Surrogate-model predictions

Calculations on a single Li atom replacing Hf immediately neighbouring the Ti-on-Hf substitution in m-HfO2 with surrogate HSE06 yield a binding energy (Fermi level at the host's own trapped hole's level) of 0.09 eV.
With surrogate HSE, we obtain for substitutional Ag paired with vanadium in an interstitial position in c-silicon a binding energy (positive if they attract) (Ag_Si(0) + vanadium_i(+1) → Ag_Si–vanadium_i(+1)) of 1.37 eV.
With estimated HSE06, we obtain for a C interstitial beside substitutional Sn on the Si sublattice in α-quartz SiO2 a binding energy (positive if they attract) (Fermi level at the conduction band's bottom) of 0.13 eV.
With ML-estimated HSE06, we obtain for a complex of Si substituting for Mo and substitutional Si on the S site at nearest-neighbour separation in bulk 2H-MoS2 a binding energy (positive if they attract) (Si_Mo(-1) + Si_S(0) → Si_Mo–Si_S(-1)) of 1.09 eV.
Calculations on P on the N sublattice directly beside La substituting for Si in β-Si3N4 with ML-predicted HSE06 yield a E_B (neutral) of 1 eV.
Calculations on one Y atom in place of a host In atom in the first coordination shell of one O atom in an interstitial position in InGaZnO4 [P2/m] (an ordered alloy) with surrogate HSE06 yield a complex binding energy, Y_In(0) + O_i(0) → Y_In–O_i(0) of 0.32 eV.
Calculations on a nearest-neighbor pair of oxygen replacing a silicon atom and sodium substituting for silicon in zircon (ZrSiO4) with ML-HSE06 yield a complex binding energy, Na_Si(-1) + O_Si(0) → Na_Si–O_Si(-1) of 1.88 eV.
With surrogate HSE06, we obtain for a vacancy on the Al site next to an extra, interstitial Na atom in wurtzite AlN a complex binding energy for total charge -1 of 3.04 eV.
With surrogate HSE06, we obtain for Ge on the Cu sublattice and the Sc_Cu substitutional defect side by side in cuprite Cu2O a complex binding energy, Ge_Cu(0) + Sc_Cu(+1) → Ge_Cu–Sc_Cu(+1) of 0.65 eV.
With estimated HSE06, we obtain for P on the O sublattice immediately neighbouring one La atom in place of a host Al atom in α-Al2O3 a binding energy of the neutral pair of 0.5 eV.
With ML-predicted HSE06, we obtain for Cu at an interstitial site next to the Mo_Ca substitutional defect in α-CaF2 a fixed-charge binding energy for Mo_Ca(0) + Cu_i(-1) → Mo_Ca–Cu_i(-1) of 1.58 eV.
With estimated HSE06, we obtain for the nearest-neighbour configuration of N at a site normally held by As and one Sc atom in place of a host Ga atom in zinc-blende GaAs a binding energy of the complex formed via N_As(0) + Sc_Ga(0) → N_As–Sc_Ga(0) of 0.54 eV.
Calculations on H on Si's site next to interstitial Na in 4H-SiC [P63mc] with ML-predicted HSE06 yield an association energy for H_Si(-1) + Na_i(+1) → H_Si–Na_i(0) of 1.46 eV.
Calculations on a complex of Lu at a Ga site and N substituting for Ga in wurtzite GaN with ML-estimated HSE06 yield a binding energy (positive if they attract) (between neutral defects) of 0.74 eV.
Calculations on Ti on In's site next to interstitial Co in In0.5Ga0.5As, with In and Ga in alternate (001) planes (the real alloy is mostly random) with ML-estimated HSE06 yield a fixed-charge binding energy (q = +2) of -0.27 eV.
Calculations on Nb occupying one Zn site next to Zr occupying one Zn site in wurtzite ZnO with ML-predicted HSE06 yield a binding energy (positive if they attract) (Nb_Zn(+1) + Zr_Zn(+2) → Nb_Zn–Zr_Zn(+3)) of -0.73 eV.
With ML-HSE06, we obtain for a complex of a C atom occupying a Si site and Re substituting for Si in SiGe, ordered as zinc blende (the real alloy is random) an energy lowering upon pairing, C_Si(0) + Re_Si(0) → C_Si–Re_Si(0) of 0.16 eV.
With estimated HSE06, we obtain for the C_In-H_i pair in cubic In2O3 a binding energy when E_F lies at the host's own trapped hole's level of 0.83 eV.
Calculations on a Ga atom occupying a N site next to In substituting for B in hexagonal BN with ML-predicted HSE06 yield a binding energy (positive if they attract) (Ga_N(+2) + In_B(0) → Ga_N–In_B(+2)) of 2.89 eV.
Calculations on Na at a site normally held by Sn in the first coordination shell of Cl substituting for O in rutile SnO2 with estimated HSE06 yield a charge-conserving binding energy for Cl_O(+1) + Na_Sn(-1) → Cl_O–Na_Sn(0) of 2.04 eV.
Calculations on the Al_W-Ti_W complex in 2H-WS2 [P63/mmc] with surrogate HSE06 yield a binding energy (positive if they attract) (between neutral defects) of 0.14 eV.
With ML-predicted HSE06, we obtain for a Cu_Ga substitution beside C on the O site in monoclinic Ga2O3 an association energy for C_O(0) + Cu_Ga(-2) → C_O–Cu_Ga(-2) of 0.12 eV.
With estimated HSE06, we obtain for the 1NN complex of Cd at a site normally held by Y with the V_O defect in cubic Y2O3 a binding energy (positive if they attract) (Cd_Y(-1) + v_O(-1) → Cd_Y–v_O(-2)) of 1.13 eV.
Calculations on Mo at a site normally held by In as a nearest neighbour of S occupying one P site in zinc-blende InP with ML-estimated HSE06 yield a fixed-charge binding energy (q = 0) of 0.74 eV.